compound  space group  theory  remark  highest phonon wavenumber at q = 0 (without LO–TO splitting) [cm⁻¹]
orthorhombic Si3Ir4PtRh2  Imm2  ML-DFT-r2SCAN  without LO-TO splitting  397
Ce2Mn3HgC6O21  P21/m  ML-r2SCAN+U  without LO-TO splitting  1553
rhombohedral KMg2BO3Cl2  R32  ML-DFT-r2SCAN  without LO-TO splitting  1257
GdO(OH)  P21/m  ML-DFT-r2SCAN  without LO-TO splitting  3748
monoclinic RhBa2O2I2  C2/m  ML-HSEsol  without LO-TO splitting  649
orthorhombic LaSi  Cmcm  ML-r2SCAN+rVV10  without LO-TO splitting  312
orthorhombic Sb  Cmc21  ML-HSEsol  without LO-TO splitting  173
triclinic Al2ZnSe2S2  P1  ML-r2SCAN+rVV10  without LO-TO splitting  442
LuHf2PbF13  Cmme  ML-DFT-r2SCAN  without LO-TO splitting  609
monoclinic SnFeMgLaO6  Pc  ML-r2SCAN+U  without LO-TO splitting  690
K15Ce5Ho10Te12S18  C2/m  ML-r2SCAN+rVV10  without LO-TO splitting  286
orthorhombic VBe2O4  Imm2  ML-r2SCAN+U  without LO-TO splitting  905